Estimates, from a fitted model

For each compound: ML-estimated Hill shear modulus [GPa]; ML-estimated melting point [kelvins]; ML-estimated maximum zone-centre phonon frequency [THz]; ML-estimated Debye temperature θ_D [K]; ML-estimated formation enthalpy [eV per atom]
CeCd2 | 23.1 1211 4.16 181 -0.35
SrNi2Zn3 | 36.7 1097 7.21 308 -0.27
FeCuSi₂O₆ | 56 1440 31.1 539 -2.37
chlorine dioxide (ClO₂) | 7.0 222 33.3 190 0.02
SnSiMo | 120 1830 11.4 491 -0.23